Estimated by a model fitted to DFT

Within estimated HSE06, Ca on La's site next to interstitial N in hexagonal La2O3 (space group P-3m1) is found to have a binding energy of the complex ((Ca_La–N_i)[+] formed from Ca_La[−] + N_i[2+], positive means attraction) of 0.72 eV.
The complex formed by silicon-site oxygen and carbon-site germanium in 4H-silicon carbide was studied in estimated HSE06 (remark: shallow levels aren't counted), where its ε(+/2+) − Ev equals 0.68 eV.
The complex formed by cobalt at an interstitial site and zinc-site zirconium in wurtzite zinc oxide was studied in ML-predicted HSE06, where its binding energy of the complex (Fermi level at the valence band maximum, positive means attraction) equals -1.98 eV.
Within ML-predicted HSE06, the complex formed by germanium-site lutetium and germanium-site arsenic in rutile germanium dioxide (remark: shallow levels aren't counted) is found to have a donor ionization energy (0/+) of 3.42 eV.
Within surrogate HSE06, the complex formed by copper at an interstitial site and oxygen-site gallium in α-alumina is found to have a binding energy of the complex ((Ga_O–Cu_i)[0] formed from Ga_O[−] + Cu_i[+], positive means attraction) of 1.43 eV.
A zirconium–silicon divacancy in zircon (ZrSiO4) was studied in ML-predicted HSE06, where its binding energy of the complex ((V_Si–V_Zr)[4−] formed from V_Si[0] + V_Zr[4−], positive means attraction) equals 1.09 eV.
Interstitial boron (B_i) diffusion in cuprite cuprous oxide (+3 charge state) was studied in estimated r2SCAN, where its migration barrier equals 0.86 eV.
Within ML-predicted HSE06, the complex formed by sodium at an interstitial site and a substitutional calcium dopant in diamond (carbon) is found to have a binding energy of the complex (Fermi level at the conduction band minimum, positive means attraction) of 3.45 eV.